formula  functional  remark  shift in threshold voltage [V]
SiO2/HfO2 (amorphous, oxide dipole layer with Be/Sn = 50/50, Be + Sn dose: 3.6×10¹⁴ atoms/cm²)  ML-r²SCAN  a learned potential made the glass; this method failed a lab check; the HfO2 is largely crystalline  0.024
SiO2/HfO2 (amorphous, oxide dipole layer with Yb/Dy = 75/25)  ML-r²SCAN  a learned potential made the glass; this method failed a lab check; the HfO2 is largely crystalline  -0.300
SiO2/HfO2 (amorphous, oxide dipole layer with K/Sc = 75/25)  ML-r²SCAN  a learned potential made the glass; this method failed a lab check; the HfO2 is largely crystalline  -1.574
SiO2/HfO2 (amorphous, oxide dipole layer with Ba/Sc = 50/50, Ba + Sc dose: 3.6×10¹⁴ atoms/cm²)  ML-r²SCAN  a learned potential made the glass; this method failed a lab check; the HfO2 is largely crystalline  -0.869
SiO2/HfO2 (amorphous, oxide dipole layer with B/In = 50/50)  ML-r²SCAN  a learned potential made the glass; this method failed a lab check; the HfO2 is largely crystalline  -0.122
SiO2/HfO2 (amorphous, oxide dipole layer with Al/Cs = 75/25)  ML-r²SCAN  a learned potential made the glass; this method failed a lab check; the HfO2 is largely crystalline  -0.529
SiO2/HfO2 (amorphous, oxide dipole layer with Li/Y = 50/50)  ML-r²SCAN  a learned potential made the glass; this method failed a lab check; the HfO2 is largely crystalline  -0.668
SiO2/HfO2 (amorphous, oxide dipole layer with Be/La = 75/25)  ML-r²SCAN  a learned potential made the glass; this method failed a lab check; the HfO2 is largely crystalline  -0.168
SiO2/HfO2 (amorphous, oxide dipole layer with Be/Sr = 50/50)  ML-r²SCAN  a learned potential made the glass; this method failed a lab check; the HfO2 is largely crystalline  -0.661
SiO2/HfO2 (amorphous, oxide dipole layer with Gd/In = 75/25)  ML-r²SCAN  a learned potential made the glass; this method failed a lab check; the HfO2 is largely crystalline  -0.368
SiO2/HfO2 (amorphous, oxide dipole layer with P/Lu = 75/25)  ML-r²SCAN  a learned potential made the glass; this method failed a lab check; the HfO2 is largely crystalline  -0.378
amorphous SiO2/HfO2 with an oxide layer of 75% Sr and 25% Dy  ML-r²SCAN  a learned potential made the glass; this method failed a lab check; the HfO2 is largely crystalline  -1.004
amorphous SiO2/HfO2 with an oxide layer of 50% Ce and 50% Li  ML-r²SCAN  a learned potential made the glass; this method failed a lab check; the HfO2 is largely crystalline  -0.726
amorphous SiO2/HfO2 with an oxide layer of 75% P and 25% Pa  ML-r²SCAN  a learned potential made the glass; this method failed a lab check; the HfO2 is largely crystalline  -0.555
SiO2/HfO2 (amorphous, oxide dipole layer with Ta/V = 75/25)  ML-r²SCAN  a learned potential made the glass; this method failed a lab check; the HfO2 is largely crystalline  -0.285
SiO2/HfO2 (amorphous, oxide dipole layer with Ag/P = 75/25)  ML-r²SCAN  a learned potential made the glass; this method failed a lab check; the HfO2 is largely crystalline  -0.903
SiO2/HfO2 (amorphous, oxide dipole layer with Ge/Pm = 50/50)  ML-r²SCAN  a learned potential made the glass; this method failed a lab check; the HfO2 is largely crystalline  -0.292
SiO2/HfO2 (amorphous, oxide dipole layer with Th/Ti = 50/50)  ML-r²SCAN  a learned potential made the glass; this method failed a lab check; the HfO2 is largely crystalline  -0.218
SiO2/HfO2 (amorphous, oxide dipole layer with Sr/La = 50/50, Sr + La dose: 3.6×10¹⁴ atoms/cm²)  ML-r²SCAN  a learned potential made the glass; this method failed a lab check; the HfO2 is largely crystalline  -0.947
SiO2/HfO2 (amorphous, oxide dipole layer with Th/Tl = 75/25)  ML-r²SCAN  a learned potential made the glass; this method failed a lab check; the HfO2 is largely crystalline  -0.561
SiO2/HfO2 (amorphous, oxide dipole layer with Sc/Zr = 50/50)  ML-r²SCAN  a learned potential made the glass; this method failed a lab check; the HfO2 is largely crystalline  -0.088
SiO2/HfO2 (amorphous, oxide dipole layer with Ac/Zr = 75/25)  ML-r²SCAN  a learned potential made the glass; this method failed a lab check; the HfO2 is largely crystalline  -0.507
SiO2/HfO2 (amorphous, oxide dipole layer with Pr/W = 50/50)  ML-r²SCAN  a learned potential made the glass; this method failed a lab check; the HfO2 is largely crystalline  -0.383
SiO2/HfO2 (amorphous, oxide dipole layer with Pa/La = 50/50, Pa + La dose: 3.6×10¹⁴ atoms/cm²)  ML-r²SCAN  a learned potential made the glass; this method failed a lab check; the HfO2 is largely crystalline  -0.348